These notes report only estimates from a machine-learned model of what the named methods would give, not calculations or measurements. Some random noise has been added.

Turning to substitutional Ru on the Si site and a vacant Ge site in adjacent positions in the SiGe, ordered as zinc blende (the real alloy is random) lattice, the ML-estimated HSE06 binding energy (drop in energy from two distant neutral defects to one neutral pair) amounts to 2.4 eV.
Within the ML-estimated HSE06 approximation, the interstitial trapping energy for the dopant-decorated vacancy Bi2V in Ge (Fd-3m) after capturing an extra Mn atom between lattice sites (remark: all defects neutral) takes the value 2.1 eV.
ML-estimated HSE06 predicts the neutral-state binding energy for one Au atom in an interstitial position and one La atom in place of a host Ge atom on neighbouring sites in germanium to be about 2.4 eV.
The table lists the ML-estimated HSE06 incremental binding energy (separate cluster and interstitial minus the combined complex, all neutral) for the vacancy-centred In4V cluster in silicon with a single Ta interstitial attached as 0.8 eV.
The entry for the Cu interstitial bound to the vacancy-centred Mg4V cluster in Si (Fd-3m) records the ML-estimated HSE06 capture energy (drop in energy on adding one neutral interstitial to the neutral cluster) as 2.2 eV.
ML-estimated HSE06 | N on the Si sublattice directly beside substitutional In on the Si site in SiGe, ordered as zinc blende (the real alloy is random) | defect binding energy (pair and separate parts all uncharged, positive means bound) | about 1.2 eV
Our ML-estimated HSE06 estimate of the overall binding energy for the vacancy-centred ZnIn2V cluster in Ge (remark: all defects neutral) is 3.2 eV.
The attachment energy (one extra neutral interstitial joining a neutral cluster, positive if bound) for one Li atom in an interstitial position added to a complex of one vacancy and one B on adjoining lattice sites in Ge, according to ML-estimated HSE06, is 2.03 eV.
